| crystal | symmetry | method | remark | result |
|---|---|---|---|---|
| La6Rh2C | P21/c, #14 | ML-r²SCAN | - | formation energy per atom -0.46 eV per atom |
| AlxGa1−xAs (x = 0.1875)/AlxGa1−xAs (x = 0.4375), pseudomorphic on InP(001) | - | ML-HSE06+SOC | this method failed a lab check | ΔE_v (first layer relative to the second layer) 0.14 eV |
| CdOsF7 | Imma, #74 | ML-r²SCAN and HSE06 | - | high-frequency dielectric constant ε_∞ 2.34 |
| Ga4Sb3As | P-43m, #215 | ML-r²SCAN+rVV10 | - | α_V/3 at 300 K 6.6 10⁻⁶/K |
| Ga–Si–Sb–Se glass (10 at.% Ga, 25 at.% Si, 16 at.% Sb and 49 at.% Se) | - | ML-r²SCAN+D3 | a learned potential made the glass | formation energy -0.25 eV per atom |
| MgGeSbP (013) surface | I212121, #24 | ML-r²SCAN | - | ionization potential 5.00 eV |
| SnTaSiOx glass (Sn:Ta:Si = 70:20:10) | - | ML-r²SCAN | a learned potential made the glass | static relative permittivity ε_r 14.1 |
| Cu2MnSiTeSe3 | P1, #1 | ML-r²SCANh | - | total (electronic + ionic) dielectric constant 9.7 |